# Predictions of a model fitted to DFT for possibly hypothetical materials

At the ML-r2SCAN level, InCu$_2$Sr$_3$ (P$\bar{3}$m1, trigonal) shows a formation energy of -0.13 eV/atom.
According to ML-r2SCAN with HSE06 band edges, the Te$_{\mathrm{Cd}}$ defect in ZnCdTe$_2$ (P$\bar{4}$m2, tetragonal) (in the growth regime where the defect forms most readily) (remark: further charges may be stable) has a formation energy with Fermi level in mid gap of 1.46 eV.
At the ML-r2SCAN+rVV10 level, Rh$_2$YSiC (Cmcm, orthorhombic) shows a bulk modulus of 194 GPa.
At the ML-HSE06 + SOC level, the Ga$_{0.6875}$In$_{0.3125}$As–InP$_{0.9375}$As$_{0.0625}$ heterointerface on a (001) In$_{0.75}$Ga$_{0.25}$P substrate (remark: this method failed a lab check) shows a hole barrier from the first layer into the second of 0.35 eV.
According to ML-PBEsol + SOC, RuMn$_4$Ti$_5$ (P4/mmm, tetragonal) has a phonon-limited resistivity at 300 K of 25.1 μΩ cm.
According to ML-r2SCAN+rVV10, amorphous HfSiNbO$_x$ (Hf:Si:Nb = 45:37:18) (remark: a learned potential made the glass) has a formation energy of -3.25 eV/atom.
According to ML-r2SCAN, Ho$_{20}$SiGe$_3$S$_{15}$O$_5$ (Cm, monoclinic) has a formation energy of -2.38 eV/atom.
At the ML-r2SCAN+rVV10 level, amorphous Al66Zr34 oxynitride with 50% N (remark: a learned potential made the glass) shows a formation energy of -2.35 eV/atom.
According to ML-r2SCAN+rVV10, a film of tetragonal SrTiN$_2$(001) on cubic TiC(100) (remark: this method failed a lab check) has a work of separation of 1.26 J/m².
At the ML-HSE06 + SOC level, the Ga$_{0.5}$In$_{0.5}$P–Al$_{0.9375}$Ga$_{0.0625}$As$_{0.5625}$P$_{0.4375}$ heterointerface on a (001) GaAs substrate (remark: this method failed a lab check) shows an electron barrier from the first layer into the second of -0.22 eV.
According to ML-r2SCAN, amorphous Ta-Al-Si-O-N (cation ratio Ta:Al:Si = 60:21:19, N/(N+O) = 0.38) (remark: a learned potential made the glass) has a predicted gap with tail states of 2.51 eV.
At the ML-r2SCAN level, MgS$_2$O$_6$Cl$_2$ (P$\bar{3}$, trigonal) shows a hole mass of 7.1 m_e.